Rough figures, taken from calculations and perturbed at random

Task: estimate the approximate HSE06 result for vacancy-assisted Hf on Ga sites (with V_Ga) in the -2 charge state in zinc-blende GaP.
Answer: activation energy for migration (in all three dimensions) 2.73 eV

Task: estimate the approximate r2SCAN result for the Zr interstitial in the +1 charge state in zinc-blende GaAs (unpaired electrons: 3) (remark: If the spin changes on the way, to 1 unpaired electrons, the barrier in r2SCAN could be as low as 1.26 eV).
Answer: migration energy (in all three dimensions) 2.23 eV